Machine-learning estimates, not calculations

Within ML-r2SCAN, the +1 state of interstitial Ni in Al2O3 (θ-phase) is found to have a rate-limiting migration barrier of 0.18 eV.